| Formula | Symmetry | Method | Spin-splitting parameter α of the conduction band [eV Å] |
|---|---|---|---|
| monoclinic C₁₀H₈Au₂N₂Sn | C2/c | ML-r²SCAN + SOC | 0.0000 |